| formula | symmetry | method | remark | result |
|---|---|---|---|---|
| MgFeAu | Imma | ML-r²SCAN | - | plasma frequency 4.20 eV |
| YSnGe2 | P4/mmm, tetragonal | ML-r²SCAN | without LO-TO splitting | highest zone-center phonon frequency 181 cm⁻¹ |
| Y2In3Ga | Cm, monoclinic | ML-r²SCAN | - | formation energy -0.56 eV per atom |
| TaFe2Ni2Ir3 | Pmmm, orthorhombic | ML-r²SCAN | - | shear modulus 115 GPa |
| I4/mmm RbAgO(100) on P3121 GeO2(10-11) | - | ML-r2SCAN+rVV10 with HSE06 band edges | - | valence offset (film less substrate) 3.56 eV |
| C14H10Br2Li2P4 | C2/c, monoclinic | ML-r2SCAN+rVV10 | - | predicted band gap 2.95 eV |
| junction between Ba0.5Sr0.5ZrO3 and SrSnO3, (001) orientation, at the in-plane lattice constant of PbSnO3 | - | an ML model of a dielectric-dependent hybrid + spin-orbit coupling | this method failed a lab check | electron barrier from the first layer into the second -1.53 eV |
| Ru(0001)/BeO(10−10) | - | ML-r2SCAN+rVV10 with HSE06 band edges | - | electron barrier 5.49 eV |
| Fm-3m BaO(100) on I-42d SiO2(100) | - | ML-r2SCAN+rVV10 | this method failed a lab check | work of separation 2.02 J/m² |
| CsCd(BrO3)Cl2 | P63/mmc | ML-r2SCAN+rVV10 | - | predicted band gap 4.16 eV |
| In0.4375Ga0.5625As/ZnS0.3125Se0.6875 on ZnSe(001) | - | ML-HSE06 + spin-orbit coupling | this method failed a lab check | electron barrier from the first layer into the second 0.51 eV |
| a-Bi0.82Zr0.18O1.299N0.194 | - | ML-r2SCAN with HSE06's shift | a learned potential made the glass; this method failed a lab check | predicted Tauc gap 2.74 eV |